# Output of a DFT surrogate

VRh3 deposited on CdSe(10-10) by ML-r2SCAN with HSE06 band edges (remark: this method failed a lab check) -> ΦBn -0.07 eV
Hf3Cu6Ge18Au2S28 (space group P2_1/c, monoclinic) by ML-DFT-HSE06 -> predicted bandgap 1.42 eV
Y3ScO6 (space group I41/amd) by ML-DFT-r2SCAN -> ε∞ (r2SCAN) 3.78
Nb6Al2InCo2Ni4Bi3 (space group I-42d, tetragonal), temperature: 300 by ML-DFT-r2SCAN -> Tr(κL)/3 of the isotopically pure material at 300 K (BTE, r2SCAN functional) 10.0 W/m-K
V10Ga6N (space group P-31m), (0001) surface by ML-DFT-r2SCAN -> vacuum work function 3.92 eV
Pd5Pt6Sb (space group Immm, orthorhombic), (123) surface by ML-DFT-r2SCAN -> E_surf 1.47 J m⁻²
Al5P3O3 (space group Pmm2, orthorhombic) by ML-r2SCAN+rVV10, without spin-orbit coupling, over all directions -> electron effective mass 0.40 m_0
MgV2TeO7 (space group P-1, triclinic) by ML-DFT-HSE06 -> ε_inf 4.15
Ca3Lu2O6 (space group I4/mmm) by ML-DFT-HSE06 -> predicted bandgap 4.17 eV
melt-quenched amorphous Y2O3–SiO2 (36.1 mol% Y2O3, 63.9 mol% SiO2) by an ML model of a learned potential -> density 3.96 g/cm³
AlGaCu4B2Se8 (space group Pbca) by ML-r2SCAN+rVV10 -> Tr(κL)/3 of the isotopically pure material at 300 K (BTE, r2SCAN functional) 2.39 W/m-K
1L HfS2/Ga(010) interface by ML-r2SCAN+rVV10 -> work per unit area to rigidly separate the interface 0.63 J m⁻²
Hf2TaNi (space group P4/mmm, tetragonal) by ML-DFT-r2SCAN -> bulk modulus 150 GPa
1L WSSe (Se side down)/VN(100) interface by ML-r2SCAN+rVV10 -> work per unit area to rigidly separate the interface 0.51 J m⁻²
RbBiO2 (space group Pbcm, orthorhombic) by ML-DFT-r2SCAN -> electron effective mass 0.87 m_0
K4As2S6·4H2O (space group P2_1/c, monoclinic), (001) surface, from the bulk band edges by ML-DFT-r2SCAN -> IP 5.07 eV